ML estimates for known or invented materials (not first-principles results):

ML-r2SCAN meta-GGA predicts that Rb2Co2PdSe4 [C2/m, no. 12] has a hole mass of 3.0 m_e. ML-r2SCAN+rVV10 predicts that C3H8O6Nb2Zn [P21/c, no. 14] has a hole mass of 5 m_e. ML-r2SCAN+U gives Tl4SrMn3F12 [Im-3m, no. 229] a hole mass of 7 m_e. ML-r2SCAN meta-GGA gives Li2MnF4 [Pmmn, no. 59] a hole mass of 15 m_e.